Crystal, Method, Remark, Elastic modulus (E) [GPa]
a-(HfO₂)₀.₆₁₇(Al₂O₃)₀.₁₄₃(SiO₂)₀.₂₄, ML-r²SCAN+rVV10, a learned potential made the glass, 129
amorphous Zr92Mo8 oxynitride with 36% N, ML-r²SCAN+rVV10, a learned potential made the glass, 148
"a-Co₃₄Si₁₆H₅₀ (at.%, 3.125 g/cm3)", ML-r²SCAN+rVV10, a learned potential made the glass, 344
a-(Y₂O₃)₀.₂₇₉(B₂O₃)₀.₂₇₁(SiO₂)₀.₄₅, ML-r²SCAN+rVV10, a learned potential made the glass, 80
amorphous Al79Zr21 oxynitride with 20% N, ML-r²SCAN+rVV10, a learned potential made the glass, 163
a-Si₇₃N₁₇H₁₀ (2.304 g/cm3), ML-r²SCAN+rVV10, a learned potential made the glass, 116
a-Sb₃₅Se₆₅ (at.%), ML-r²SCAN+rVV10, a learned potential made the glass, 19.7
"a-Zr₄₁Ta₃₈Se₂₁ (at.%, 2.116 g/cm3)", ML-r²SCAN+rVV10, a learned potential made the glass, 99
a-Fe₆₀Ga₁₈Se₂₂ (at.%), ML-r²SCAN+rVV10, a learned potential made the glass, 80
a-(HfO₂)₀.₆₃₉(B₂O₃)₀.₁₉₇(Lu₂O₃)₀.₁₆₃, ML-r²SCAN+rVV10, a learned potential made the glass, 116
Ta₄₉Ti₃₄Zr₁₇ metallic glass (at.%), ML-r2SCAN meta-GGA, a learned potential made the glass; the modulus is about 15% above a fully relaxed glass's, 94
amorphous Al37Zr33Hf30 oxide, ML-r²SCAN+rVV10, a learned potential made the glass, 147
Sn₅₅Ga₁₄In₁₃As₁₈ metallic glass (at.%), ML-r²SCAN+rVV10, a learned potential made the glass, 45.9
"a-SiO₂–GeO₂–ZrO₂ (59 mol% SiO₂, 23 mol% GeO₂, 18 mol% ZrO₂)", ML-r²SCAN+rVV10, a learned potential made the glass, 62
a-Ge₄₄Si₅₆ (at.%), ML-r²SCAN+rVV10, a learned potential made the glass, 95
amorphous Si42Al41C17 oxynitride with 93% N, ML-r²SCAN+rVV10, a learned potential made the glass, 237